Within ML-r²SCAN, C1 Lu2 Si2 W2 (No. 12) is found to have a plasma frequency of 2.6 eV.